Predictions of a model fitted to DFT for known or invented materials (not simulated directly).

crystal, space group, system, method, remark, result
Al2Te3, R-3m, (0001) surface, ML-r²SCAN, -, E_ads of CO (r2SCAN) -0.19 eV
amorphous Ba0.6La0.4O1.2 on Ge, -, -, ML-r²SCAN with hybrid band edges, a learned potential made the glass; this method failed a lab check, conduction-band offset ΔE_c (barrier for electrons) 2.00 eV
Ca3B2N4, "P212121, orthorhombic", -, ML-r²SCAN, -, effective mass of a hole (m*_h) 4.6 mₑ
ordered In0.5Al0.5P, "P-4m2, tetragonal", In-site Be (Be_In), "an ML model of the study of a defect (r²SCAN, against HSE06's band edges)", further charges may be stable, ΔE_f of the defect at midgap under optimal growth conditions for its formation 0.20 eV
non-crystalline lanthanum aluminum hafnium oxynitride (La0.54Al0.32Hf0.14O0.852N0.479), -, -, ML-r²SCAN, a learned potential made the glass, total dielectric constant (electronic + ionic) 21.8
Y(0001) in contact with rutile-structured TiO2(101), -, -, ML-r²SCAN+rVV10 with HSE06 band edges, -, E_c − E_F at the interface 0.36 eV
(010)-oriented KSbO2 surface, "C2/c, monoclinic", -, ML-r²SCAN, -, E_vac − E_VBM 4.03 eV
La2AlN3, Pnma, "neutral N vacancy, N-rich", ML-r²SCAN, -, formation energy 2.89 eV
HfPbBi, "Fddd, orthorhombic", -, ML-r²SCAN, -, formation energy per atom -0.11 eV atom⁻¹
AgFe4AlS8, "P-4, tetragonal", -, ML-r²SCAN, -, bulk modulus B 38.8 GPa
TiN(001) in contact with β-silicon nitride-structured Si3N4(0001), -, -, ML-r²SCAN+rVV10 with HSE06 band edges, -, E_c − E_F at the interface 3.44 eV
LaO(O3), "Pmn21, orthorhombic", -, ML-r²SCAN+rVV10, -, electron effective mass 7.7 mₑ